crystal; symmetry; method; electron effective mass m* [mₑ]
NaDyMoO8Se; I-4; ML-r2SCAN meta-GGA; 1.8
Ba3Mn2TlAs3O14; P-1; ML-r²SCAN+U; 2.2
Mg2TeSe; R-3m; ML-r2SCAN meta-GGA; 0.3
ZnSrOSe; P6_3mc; ML-r2SCAN meta-GGA; 0.22
Na2ZnFe5F17; Pc; ML-r²SCAN+U+rVV10; 25
Mo2AlNiO8; P1; ML-r²SCAN+U; 8
MgK2O2; C2/m; ML-r2SCAN meta-GGA; 0.4
C7H3CdNS4; P2_1/c; ML-r²SCAN+rVV10; 5
WMg2La3O9; P-3m1; ML-r²SCAN+U; 2.7
CaLi6Sr2Ba3H18; P-1; ML-r2SCAN meta-GGA; 0.9
CaHgBr2; R-3m; ML-r²SCAN+rVV10; 0.7
PbKRbF6; P-31c; ML-r2SCAN meta-GGA; 1.2
MnSiF6·6H2O; P-3; ML-r²SCAN+U; 0.6
Pt3VMg2Sb3; Cc; ML-r2SCAN meta-GGA; 1.6
HgMgS2; Pmc2_1; ML-r2SCAN meta-GGA; 0.21
Mn3Y2Te3O18; R-3c; ML-r²SCAN+rVV10; 8
C14H11N3O2; C2; ML-r2SCAN meta-GGA; 7
C5H12ClBrO2; P21; ML-r²SCAN+rVV10; 2.6
SrAgSCl; R-3m; ML-r²SCAN+rVV10; 0.4
K2Ca(SeO4)2·2H2O; P-1; ML-r2SCAN meta-GGA; 0.6
Rb2NaRuBr6; C2/m; ML-r²SCAN+rVV10; 7
MgAu2O4; P21/c; ML-r2SCAN meta-GGA; 1.8
CaCu2P2O8; P-1; ML-r2SCAN meta-GGA; 20
C8H5F3O2; P2_1/c; ML-r²SCAN+rVV10; 6